Values estimated by a neural network for known or invented materials (not first-principles results)

Calculations on the (101) surface of Ca3PdP2 (Pnma) (from the bulk band edges) with ML-hybrid DFT (HSE06) yield an electron affinity of 1.98 eV.

Calculations on the (10-1) surface of YAs3S6 (P21/m) (from the bulk band edges) with ML-r2SCAN+rVV10 yield an electron affinity of 4.49 eV.

Calculations on the (100) surface of PtSe2O5 (C2/c) (from the bulk band edges) with ML-r2SCAN+rVV10 yield an electron affinity of 3.85 eV.

Calculations on the (100) surface of Cd2MgTe2Se (Cmc21) (from the bulk band edges) with ML-hybrid DFT (HSE06) yield an electron affinity of 3.99 eV.

With ML-hybrid DFT (HSE06), we obtain for the (001) surface of Al2SnSe (I-42d) (from the bulk band edges) an electron affinity of 3.97 eV.

Calculations on the (310) surface of sodium niobium oxide (Cmcm) (from the bulk band edges) with ML-hybrid DFT (HSE06) yield an electron affinity of 3.91 eV.

With ML-r2SCAN+rVV10, we obtain for the (111) surface of ordered Sb2Te0.75S2.25 (P-1) (from the bulk band edges) an electron affinity of 4.61 eV.

With ML-hybrid DFT (HSE06), we obtain for the (0001) surface of Ba3AsP2 (P-62m) (from the bulk band edges) an electron affinity of 1.44 eV.